Machine-learning estimates, not calculations

- 4H-SiC, one Sc atom in place of a host Si atom next to F at a site normally held by Si: ML-estimated HSE06 (remark: shallow levels aren't counted) transition level above valence band (+2/+1) 0.55 eV
- monoclinic HfO2 (space group P21/c), N_i interstitial beside Al replacing a Hf atom: estimated HSE06 binding energy (positive if they attract) (Fermi level at mid-gap) 0.77 eV
- α-Al2O3, Mn atom at an interstitial site beside a Li_Al substitution: ML-predicted HSE06 fixed-charge binding energy (q = +2) 3.22 eV
- monoclinic ZrO2, barium on the zirconium site next to nitrogen on the oxygen site: ML-HSE06 binding energy associated with Ba_Zr(0) + N_O(+2) → Ba_Zr–N_O(+2) 2.72 eV